crystal, symmetry, case, method, result
AlIr2Se6, C2/m, (20-1) surface, ML-r2SCAN, adsorption energy of H by r2SCAN -0.57 eV
In9Si2GeO18 (31-42), R-3, -, ML-RPBE, adsorption energy of OOH by RPBE 3.43 eV
Ni4Zn3Ge, Im-3m, (110) surface, an ML model of the study of adsorption in HSE06+D4 (starting from r²SCAN's structures), adsorption energy of H by HSE06+D4 -0.72 eV
Bi2P4O13, P21/c, (100) surface, ML-r2SCAN, adsorption energy of H2O by r2SCAN -0.95 eV
Nb2NiSi2 (20-1), C2/m, -, ML-r2SCAN, adsorption energy of OH by r2SCAN -1.22 eV
AlSiAg (0001), R-3m, -, an ML model of the study of adsorption in HSE06 (starting from r²SCAN's structures), adsorption energy of H2O by HSE06 -0.28 eV
HfTh2Ta15Nb7Sb9 (101), P42/mmc, -, ML-r2SCAN, adsorption energy of H2O by r2SCAN -1.08 eV
PtAl3, P63/mmc, (10-10) surface, an ML model of the study of adsorption in HSE06 (starting from r²SCAN's structures), adsorption energy of S by HSE06 -1.53 eV
Ir4Be3Ni, P4/mmm, (001) surface, ML-RPBE, adsorption energy of O by RPBE 0.06 eV
Hf2In8C (01-12), R-3m, -, ML-r2SCAN, adsorption energy of S by r2SCAN -1.72 eV
Sr2Ni2Cl (0001), P63/mmc, -, ML-r2SCAN, adsorption energy of CO by r2SCAN -0.80 eV
Pt2Ru (010), Pnma, -, ML-RPBE, adsorption energy of N by RPBE -0.02 eV
YRh4In (111), F-43m, -, an ML model of the study of adsorption in HSE06 (starting from r²SCAN's structures), adsorption energy of H by HSE06 -0.88 eV
Zr2TaSbRu4 (311), Fddd, -, ML-RPBE, adsorption energy of N by RPBE -1.14 eV
Nb3Po4, P63/m, (12-30) surface, an ML model of the study of adsorption in HSE06+D4 (starting from r²SCAN's structures), adsorption energy of O by HSE06+D4 -1.88 eV
Ag2CoInS4 (010), Pc, -, ML-RPBE, adsorption energy of OH by RPBE 0.87 eV